According to ML-r2SCAN+rVV10, Immm Sr2PdO3(001) on C2/m As2Te3(001) (remark: this method failed a lab check) has an ideal work of separation (W_sep) of 0.49 J m-2.

At the ML-r2SCAN+rVV10 level, cubic SrMg(100) with a cubic ZrC(100) overlayer (remark: this method failed a lab check) shows an ideal work of separation (W_sep) of 1.56 J m-2.

According to ML-r2SCAN+rVV10, rhombohedral KNdS2(10-14) with a tetragonal SrHCl(001) overlayer (remark: this method failed a lab check) has an ideal work of separation (W_sep) of 0.42 J m-2.

At the ML-r2SCAN+rVV10 level, tetragonal CdGeAs2(110) with a face-centered cubic Al(111) overlayer (remark: this method failed a lab check) shows an ideal work of separation (W_sep) of 1.00 J m-2.

According to ML-r2SCAN+rVV10, trigonal SnS2(0001) with a cubic Mo3Ge(100) overlayer (remark: this method failed a lab check) has an ideal work of separation (W_sep) of 2.62 J m-2.

At the ML-r2SCAN+rVV10 level, Fm-3m Cu(110) on Fm-3m GeTe(111) (remark: this method failed a lab check) shows an ideal work of separation (W_sep) of 1.80 J m-2.

According to ML-r2SCAN+rVV10, cubic LaPt2(111) with a monoclinic As2Te3(001) overlayer (remark: this method failed a lab check) has an ideal work of separation (W_sep) of 2.41 J m-2.

At the ML-r2SCAN+rVV10 level, hexagonal MgB2(10-11) with a cubic ScPt3(111) overlayer, fit 2 (remark: this method failed a lab check) shows an ideal work of separation (W_sep) of 3.48 J m-2.

According to ML-r2SCAN+rVV10, orthorhombic Sr2Nb2O7(010) with an anti-Ruddlesden-Popper Na4OI2(001) overlayer (remark: this method failed a lab check) has an ideal work of separation (W_sep) of 0.39 J m-2.

At the ML-r2SCAN+rVV10 level, trigonal Sb2Te(0001) with a cubic Cu3Au(100) overlayer (remark: this method failed a lab check) shows an ideal work of separation (W_sep) of 1.55 J m-2.

According to ML-r2SCAN+rVV10, cubic Fe(110) with an orthorhombic perovskite SrNbO3(010) overlayer (remark: this method failed a lab check) has an ideal work of separation (W_sep) of 2.71 J m-2.

At the ML-r2SCAN+rVV10 level, TiSi2(001) [Fddd] with a trigonal BaMg2Sb2(0001) overlayer (remark: this method failed a lab check) shows an ideal work of separation (W_sep) of 1.40 J m-2.